Predictions of a model fitted to DFT (not first-principles results):

We ran an ML model of the study of adsorption in HSE06+D4 (starting from r2SCAN's structures) on the (01-18) surface of Li2NbSbO6 (R3) and found that its E_ads(F) from HSE06+D4 is 0.6 eV. When a Co2FePb(331) slab (Fm-3m, #225) is calculated with an ML model of the study of adsorption in HSE06+D4 (starting from r2SCAN's structures), the E_ads(H) from HSE06+D4 is -0.7 eV. We ran ML-RPBE on the (100) surface of CeAsSe (Pnma) and found that its RPBE adsorption energy of N is 1.7 eV. We ran an ML model of the study of adsorption in HSE06 (starting from r2SCAN's structures) on a Hf2IrMo(110) slab (Fm-3m, #225) and found that its hydrogen adsorption energy calculated with the HSE06 hybrid functional is -1.3 eV. When an Ag2ZnGa(310) slab (Imm2, #44) is calculated with ML-RPBE, the RPBE adsorption energy of H is 0.3 eV. When the (102) surface of Cu2MgAlSe4 (I-42m) is calculated with ML-RPBE, the RPBE Ead(CO) is -0.6 eV. When a pyrochlore Y2Zr2O7(211) slab is calculated with ML-RPBE, the RPBE adsorption energy of S is -1.3 eV. When a SrCu2Zn10(111) slab (Fmmm, #69) is calculated with ML-r²SCAN, the ΔE_H2O* (r2SCAN) is -0.6 eV. When an Y4PdCu3(001) slab (Pmm2, #25) is calculated with an ML model of the study of adsorption in HSE06 (starting from r2SCAN's structures), the hydrogen adsorption energy calculated with the HSE06 hybrid functional is -0.7 eV. We ran ML-RPBE on a BaCuZnP2(100) slab (C2/m, #12) and found that its RPBE Ead(CO) is -0.5 eV. When a V5Fe(20-1) slab (C2/m, #12) is calculated with an ML model of the study of adsorption in HSE06+D4 (starting from r2SCAN's structures), the E_ads(H) from HSE06+D4 is -1.2 eV. We ran ML-r²SCAN on a SrCu2Sb2(001) slab (I4/mmm, #139) and found that its energy of fluorine adsorption with the regularized-restored SCAN (r²SCAN) functional is -1.9 eV.